MgHfP2O8 (space group I-4m2)
functional: ML-r2SCAN+U
zero point energy: 93 meV/atom

Hf2In10Cu5Te12Au3S8 (space group R3m)
functional: ML-r2SCAN+rVV10
zero point energy: 24.7 meV/atom

CaTi4As6O24 (space group P1)
functional: ML-r²SCAN
zero point energy: 77 meV/atom

WV3 (space group Fm-3m)
functional: ML-r²SCAN
zero point energy: 36.0 meV/atom

Rb3SO4F (space group P-43m)
functional: ML-r²SCAN
zero point energy: 60.7 meV/atom

NpP5 (space group P2_1/m)
functional: ML-r²SCAN
zero point energy: 48.3 meV/atom

Ba3ScP3 (space group Pnma)
functional: ML-r2SCAN+rVV10
zero point energy: 28.4 meV/atom

Ga(H2AsO4)3 (space group R3c)
functional: ML-r²SCAN
zero point energy: 139 meV/atom

CrMn2AsS6 (space group R3)
functional: ML-r²SCAN
zero point energy: 40.5 meV/atom

scheelite-type RbIO4
functional: ML-r²SCAN
zero point energy: 59.2 meV/atom

MnRa3F8 (space group Cm)
functional: ML-r2SCAN+U
zero point energy: 34.0 meV/atom

La3Sc9SiTe20 (space group Fdd2)
functional: ML-r2SCAN+rVV10
zero point energy: 23.6 meV/atom

Sn3Ge20 (space group Pm-3n)
functional: ML-r²SCAN
zero point energy: 31.0 meV/atom

Bi2In3BrO7 (space group Cmcm)
functional: ML-r²SCAN
zero point energy: 51.5 meV/atom

Pb2OS (space group P2_1/m)
functional: ML-r2SCAN+rVV10
zero point energy: 30.8 meV/atom

Al2Ti2Ba6Te13 (space group P-3m1)
functional: ML-r2SCAN+rVV10
zero point energy: 20.7 meV/atom